Values estimated by a neural network for real and hypothetical materials.

* InTaO$_{4}$ ($\bar{1}$11) (wolframite type) covered by Al$_{3}$Sc (111): ML-r²SCAN+rVV10 (remark: this method failed a lab check) ideal work of separation 1.68 J m⁻²
* TiAl-terminated Ti$_{3}$AlN (001) (antiperovskite type) covered by Sn (100): ML-r²SCAN+rVV10 (remark: this method failed a lab check) ideal work of separation 2.13 J m⁻²
* LaOCl (001) (matlockite type) covered by Re (0001): ML-r²SCAN+rVV10 (remark: this method failed a lab check) ideal work of separation 0.59 J m⁻²
* Ta-terminated TaB$_{2}$ (0001) (aluminium diboride type) covered by Pd (111): ML-r²SCAN+rVV10 (remark: this method failed a lab check) ideal work of separation 5.62 J m⁻²